Machine-learning estimates (not calculations)

Be<sub>3</sub>VN<sub>3</sub> (P-6m2, No. 187), H interstitial | ML-r²SCAN with HSE06 band edges (remark: further charges may be stable) | (+1/0) charge transition level above the VBM: 1.36 eV
Ba<sub>2</sub>Sr<sub>3</sub>Ca<sub>5</sub> (C2/c, No. 15) | ML-r2SCAN meta-GGA | compression modulus: 12.5 GPa
Fm-3m HfN(100)/Fm-3m Rb<sub>2</sub>PbCl<sub>6</sub>(111) | ML-r²SCAN+rVV10 (remark: this method failed a lab check) | ideal work of separation: 2.53 J m-2
a-Si<sub>0.84</sub>Al<sub>0.12</sub>Ca<sub>0.04</sub>O<sub>1.9</sub> | ML-r²SCAN+rVV10 (remark: a learned potential made the glass) | per-atom formation energy: -3.01 eV atom⁻¹
Sn<sub>2</sub>SeI<sub>2</sub> (R-3m, No. 166), H interstitial | an ML model of the study of a defect (r²SCAN+rVV10, against HSE06's band edges) (remark: further charges may be stable) | defect formation energy E<sub>f</sub> (E<sub>F</sub> at midgap, most favorable chemical potentials): 1.45 eV
SeO (I-4m2, No. 119), O-site Al | ML-HSE06 hybrid DFT (remark: further charges may be stable) | (0/-1) charge transition level above the VBM: 1.38 eV
LaMgGe<sub>3</sub> (Pm-3n, No. 223), (110) slab | ML-r2SCAN meta-GGA | surface formation energy: 0.48 J m-2
F-43m InSb(110)/Pna2<sub>1</sub> MgGeN<sub>2</sub>(120) interface | ML-r²SCAN+rVV10 with HSE06 band edges | valence-band edge of InSb above that of MgGeN<sub>2</sub>: 1.97 eV